pyrochlore thulium titanate, Cl-for-O substitution (ClO), in the growth that favours it most; ML-r²SCAN with HSE06 band edges (remark: further charges may be stable); formation energy (E$_{F}$ = E$_{g}$/2) 1.18 eV
monoclinic KCu$_{4}$AsS$_{4}$ (#4), antisite Cu on the As sublattice (CuAs), in the growth that favours it most; ML-r²SCAN with HSE06 band edges (remark: further charges may be stable); formation energy (E$_{F}$ = E$_{g}$/2) 0.71 eV
rhombohedral Mg$_{18}$GeSe$_{6}$S$_{13}$ (#148), N-for-S substitution (NS); an ML model of the study of a defect (r²SCAN+rVV10, against HSE06's band edges, with one trapped carrier's self-interaction removed) (remark: further charges may be stable); defect formation energy at mid-gap under the most favorable growth conditions 1.65 eV
rhombohedral Mg$_{2}$InVO$_{6}$ (magnesium indium vanadium oxide) (#146), F-for-O substitution (F$_\text{O}$), in the growth that favours it most; ML-r²SCAN with HSE06 band edges (remark: further charges may be stable); formation energy (E$_{F}$ = E$_{g}$/2) -0.86 eV
monoclinic Bi$_{3}$SbS$_{6}$ (#11), H interstitial (H$_\text{i}$); an ML model of the study of a defect (r²SCAN+rVV10, against HSE06's band edges) (remark: further charges may be stable); defect formation energy at mid-gap under the most favorable growth conditions 0.53 eV
takedaite (calcium orthoborate), F-for-O substitution (FO), in the growth that favours it most; ML-r²SCAN with HSE06 band edges (remark: further charges may be stable); formation energy (E$_{F}$ = E$_{g}$/2) 1.09 eV
tetragonal strontium oxide (#129), vanadium-for-Sr substitution, in the growth that favours it most; ML-r²SCAN+rVV10 with HSE06 band edges (remark: further charges may be stable); formation energy (E$_{F}$ = E$_{g}$/2) 0.65 eV
Ag3PS4 (Pmn21), F on S's site, in the growth that favours it most; ML-r²SCAN with HSE06 band edges (remark: further charges may be stable); formation energy (E$_{F}$ = E$_{g}$/2) 1.12 eV
cubic Ga$_{3}$AlSb$_{4}$ (gallium aluminum antimonide) (#215), Mn-for-Ga substitution (MnGa), in the growth that favours it most; ML-r²SCAN+rVV10 with HSE06 band edges (remark: further charges may be stable); formation energy (E$_{F}$ = E$_{g}$/2) 0.50 eV
rhombohedral Cd$_{4}$Te$_{3}$Se (#160), N-for-Se substitution (NSe), in the growth that favours it most; ML-r²SCAN+rVV10 with HSE06 band edges (remark: further charges may be stable); formation energy (E$_{F}$ = E$_{g}$/2) 2.84 eV
monoclinic Ca$_{3}$Si$_{8}$P$_{14}$ (#14), Ge-for-P substitution (GeP), in the growth that favours it most; ML-r²SCAN with HSE06 band edges (remark: further charges may be stable); formation energy (E$_{F}$ = E$_{g}$/2) 0.62 eV
Na2HgMg2S5 (Cm), Na on Mg's site, in the growth that favours it most; ML-r²SCAN with HSE06 band edges (remark: further charges may be stable); formation energy (E$_{F}$ = E$_{g}$/2) 0.33 eV
FrCuZrS3 (Cmcm), Cl on S's site; an ML model of the study of a defect (r²SCAN, against HSE06's band edges) (remark: further charges may be stable); defect formation energy at mid-gap under the most favorable growth conditions 0.37 eV
orthorhombic La$_{2}$NHBr$_{2}$ (#72), vacant N site (VN); an ML model of the study of a defect (r²SCAN, against HSE06's band edges) (remark: further charges may be stable); defect formation energy at mid-gap under the most favorable growth conditions -0.98 eV
SrAcAlTiO6 (F-43m), interstitial Au; an ML model of the study of a defect (r²SCAN, against HSE06's band edges) (remark: further charges may be stable); defect formation energy at mid-gap under the most favorable growth conditions 8.05 eV
orthorhombic BaThInP$_{3}$ (barium thorium indium phosphide) (#63), antisite In on the P sublattice (InP), in the growth that favours it most; ML-r²SCAN+rVV10 with HSE06 band edges (remark: further charges may be stable); formation energy (E$_{F}$ = E$_{g}$/2) 1.84 eV
trigonal W$_{2}$S$_{5}$ (tungsten sulfide) (#143), Bi-for-S substitution (BiS), in the growth that favours it most; ML-r²SCAN with HSE06 band edges (remark: further charges may be stable); formation energy (E$_{F}$ = E$_{g}$/2) 1.69 eV
monoclinic Ge$_{5}$TeSe$_{4}$ (#6), native Te interstitial (Te$_\text{i}$), in the growth that favours it most; ML-r²SCAN+rVV10 with HSE06 band edges (remark: further charges may be stable); formation energy (E$_{F}$ = E$_{g}$/2) 2.23 eV
orthopyroxene magnesium metagermanate, F-for-O substitution (FO), in the growth that favours it most; ML-r²SCAN with HSE06 band edges (remark: further charges may be stable); formation energy (E$_{F}$ = E$_{g}$/2) 0.25 eV
orthorhombic Sr$_{5}$Ga$_{2}$P$_{6}$ (strontium gallium phosphide) (#55), native P interstitial (P$_\text{i}$), in the growth that favours it most; ML-r²SCAN+rVV10 with HSE06 band edges (remark: further charges may be stable); formation energy (E$_{F}$ = E$_{g}$/2) 1.58 eV
monoclinic FeIn$_{2}$SiSe$_{6}$ (#5), vacant Se site (VSe), in the growth that favours it most; ML-r²SCAN+rVV10 with HSE06 band edges (remark: further charges may be stable); formation energy (E$_{F}$ = E$_{g}$/2) 1.37 eV
AlSiS3 (P-31m), Si on Al's site, in the growth that favours it most; ML-r²SCAN+rVV10 with HSE06 band edges (remark: further charges may be stable); formation energy (E$_{F}$ = E$_{g}$/2) 1.08 eV
Ag2SiTe2Se (Cmc21), Ag on Si's site, in the growth that favours it most; ML-r²SCAN+rVV10 with HSE06 band edges (remark: further charges may be stable); formation energy (E$_{F}$ = E$_{g}$/2) 1.02 eV
rhombohedral AlZn$_{3}$GaS$_{6}$ (aluminum zinc gallium sulfide) (#146), Br-for-S substitution (BrS), in the growth that favours it most; ML-r²SCAN+rVV10 with HSE06 band edges (remark: further charges may be stable); formation energy (E$_{F}$ = E$_{g}$/2) 0.66 eV